ML-DFT-r2SCAN gives the In–Ti exchange defect in Mg₃Ti₄In₈Cu (space group P4/mmm, No. 123) (charge: 0) an E_f (close antisite pair) of 1.06 eV.

ML-DFT-r2SCAN gives the Nb–Al exchange defect in Nb₅Al₃O₁₂ (space group P-62m, No. 189) (charge: 0) an E_f (close antisite pair) of 2.84 eV.

ML-DFT-r2SCAN gives the Ge–Zn exchange defect in ZnGe₂ (space group Pnna, No. 52) (charge: 0) an E_f (close antisite pair) of 0.82 eV.

ML-r2SCAN+rVV10 gives the Cd–S exchange defect in cadmium monosulfide (space group Fm-3m, No. 225) (charge: 0) an E_f (close antisite pair) of 4.45 eV.

ML-r2SCAN+rVV10 gives the Cd–Mg exchange defect in MgCdSe₂ (space group I-42d, No. 122) (charge: 0) an E_f (close antisite pair) of 0.06 eV.

ML-DFT-r2SCAN predicts that the Pd–Cu exchange defect in CaPdCu (space group P2₁3, No. 198) (charge: 0) has an E_f (close antisite pair) of 0.55 eV.

ML-DFT-r2SCAN predicts that Co and W on each other's sites in Co2W(CN)8 (space group I4/mcm) (charge: 0) has an E_f (close antisite pair) of 2.85 eV.

ML-DFT-r2SCAN gives Al and Ca on each other's sites in Ca4AlGe3 (space group Pmm2) (charge: 0) an E_f (close antisite pair) of 2.23 eV.